Predictions of a model fitted to DFT for materials that may not exist.

RhCu3S4 (space group P-43m) | ML-DFT-r2SCAN | vib. free energy (298 K) -7 meV/atom
yttrium chloride (space group C2/m) | ML-r²SCAN+U+rVV10 | vib. free energy (298 K) -33 meV/atom
NiMgNaBO4 (space group P2/c) | ML-DFT-r2SCAN | vib. free energy (298 K) 65 meV/atom
ZnP2O4 (space group Cmc2_1) | ML-r²SCAN+U | vib. free energy (298 K) 52 meV/atom
ZIS (space group Fd-3m) | ML-DFT-r2SCAN | vib. free energy (298 K) -12 meV/atom
Pt8PdInMg (space group C2/m) | ML-DFT-r2SCAN | vib. free energy (298 K) -41 meV/atom
Ti2MnBaO6 (space group P4_2mc) | ML-r²SCAN+U | vib. free energy (298 K) 34 meV/atom
RbGdSe2 (space group R-3m) | ML-r²SCAN+rVV10 | vib. free energy (298 K) -53 meV/atom
Pd3W3C (space group Fd-3m) | ML-DFT-r2SCAN | vib. free energy (298 K) -12 meV/atom
AlPSe (space group Pca2_1) | ML-DFT-r2SCAN | vib. free energy (298 K) 4 meV/atom
BiMoY (space group P4/nmm) | ML-DFT-r2SCAN | vib. free energy (298 K) -41 meV/atom
CeRbS2 (space group R-3m) | ML-r²SCAN+rVV10 | vib. free energy (298 K) -34 meV/atom
BaMgSi2S6 (space group C2/c) | ML-DFT-r2SCAN | vib. free energy (298 K) 5 meV/atom
barylite-1O (Be2BaSi2O7) | ML-DFT-r2SCAN | vib. free energy (298 K) 79 meV/atom
Al4Sc2Pr2Sr3O15 (space group P4_2/mnm) | ML-DFT-r2SCAN | vib. free energy (298 K) 44 meV/atom
ordered CdSnSb1.5As0.5 (space group C2) | ML-r²SCAN+rVV10 | vib. free energy (298 K) -55 meV/atom
SnGa2In2Sb2Se (space group Pmm2) | ML-r²SCAN+rVV10 | vib. free energy (298 K) -48 meV/atom
Sn2BaO4 (space group C2/c) | ML-r²SCAN+U | vib. free energy (298 K) 13 meV/atom
NiAuLa (space group F-43m) | ML-r²SCAN+rVV10 | vib. free energy (298 K) -69 meV/atom
antimony phosphate (space group P2/c) | ML-r²SCAN+U | vib. free energy (298 K) 57 meV/atom
NaGe2N3 (space group Cmc2_1) | ML-DFT-r2SCAN | vib. free energy (298 K) 56 meV/atom
YTaO4 (space group P-1) | ML-DFT-r2SCAN | vib. free energy (298 K) 42 meV/atom
V2Ba2KF11 (space group C2/m) | ML-r²SCAN+U | vib. free energy (298 K) 1 meV/atom
NaNH11Mo3 (space group Cc) | ML-r²SCAN+rVV10 | vib. free energy (298 K) 157 meV/atom